Predictions of a model fitted to DFT for possibly hypothetical materials:

Calculations on UNi2Sn2 (I4/mmm) with ML-r2SCAN meta-GGA yield an ε2 at 1.5 eV excluding the intraband (Drude) term of 18.
With ML-r²SCAN+rVV10, we obtain for Se3Sr2As4 (C2/m) an ε2 at 1.5 eV excluding the intraband (Drude) term of 5.7.
Calculations on SrRh3Sn3 (P-3m1) with ML-r²SCAN+rVV10 yield an ε2 at 1.5 eV excluding the intraband (Drude) term of 17.
With ML-r2SCAN meta-GGA, we obtain for KIn3C2 (Pmmm) an ε2 at 1.5 eV excluding the intraband (Drude) term of 7.
Calculations on Ti4Ru2ReSn (R-3m) with ML-r2SCAN meta-GGA yield an ε2 at 1.5 eV excluding the intraband (Drude) term of 29.
With ML-r2SCAN meta-GGA, we obtain for ZrNbBi2 (P4mm) an ε2 at 1.5 eV excluding the intraband (Drude) term of 24.
Calculations on YMg2Sn2 (P4/nmm) with ML-r2SCAN meta-GGA yield an ε2 at 1.5 eV excluding the intraband (Drude) term of 24.
Calculations on MgRuCuZn (I-4m2) with ML-r2SCAN meta-GGA yield an ε2 at 1.5 eV excluding the intraband (Drude) term of 23.
Calculations on PuGa (Immm) with ML-r2SCAN meta-GGA yield an ε2 at 1.5 eV excluding the intraband (Drude) term of 29.
Calculations on Ti4N3 (I-43d) with ML-r2SCAN meta-GGA yield an ε2 at 1.5 eV excluding the intraband (Drude) term of 30.
With ML-r2SCAN meta-GGA, we obtain for Ni4AuAl2N (R-3m) an ε2 at 1.5 eV excluding the intraband (Drude) term of 17.
With ML-r2SCAN meta-GGA, we obtain for AuPtZn2 (Pmn21) an ε2 at 1.5 eV excluding the intraband (Drude) term of 17.
Calculations on Ac2Zn7 (R-3m) with ML-r2SCAN meta-GGA yield an ε2 at 1.5 eV excluding the intraband (Drude) term of 34.
With ML-r2SCAN meta-GGA, we obtain for Zn3Pd12Ag (P4/mmm) an ε2 at 1.5 eV excluding the intraband (Drude) term of 20.
With ML-r2SCAN meta-GGA, we obtain for LaPdAgAl2 (P4/nmm) an ε2 at 1.5 eV excluding the intraband (Drude) term of 17.
With ML-r²SCAN+rVV10, we obtain for K2Au3SiBi4 (P-4m2) an ε2 at 1.5 eV excluding the intraband (Drude) term of 19.
Calculations on Mg2GeAu (Amm2) with ML-r2SCAN meta-GGA yield an ε2 at 1.5 eV excluding the intraband (Drude) term of 17.
With ML-r²SCAN+rVV10, we obtain for Mo9NiSi6 (Cm) an ε2 at 1.5 eV excluding the intraband (Drude) term of 33.
Calculations on Eu3Ga4Ge6 (C2/m) with ML-r2SCAN meta-GGA yield an ε2 at 1.5 eV excluding the intraband (Drude) term of 16.
Calculations on Nb6Cr (C2/m) with ML-r2SCAN meta-GGA yield an ε2 at 1.5 eV excluding the intraband (Drude) term of 28.
Calculations on Ba15Zn10Si3Au5 (P4/mnc) with ML-r2SCAN meta-GGA yield an ε2 at 1.5 eV excluding the intraband (Drude) term of 18.
With ML-r2SCAN meta-GGA, we obtain for SrCa2Mg3Rh2Cu (Amm2) an ε2 at 1.5 eV excluding the intraband (Drude) term of 21.
With ML-r2SCAN meta-GGA, we obtain for Ba2Ag2Ge (C2/c) an ε2 at 1.5 eV excluding the intraband (Drude) term of 23.
Calculations on In2Ga8Cu2N (R-3m) with ML-r2SCAN meta-GGA yield an ε2 at 1.5 eV excluding the intraband (Drude) term of 49.